Estimates from a network trained on simulations.

DyAgSe2 (P-421m, tetragonal) by ML-r2SCAN+rVV10 and r2SCAN -> maximum clamped-film piezoelectric constant e31,f 0.344 C/m²
Ni3Cu2Si (Cmmm, orthorhombic) by ML-r2SCAN -> product of resistivity and electron mean free path along the most favourable axis 7.6 ×10⁻¹⁶ Ω m²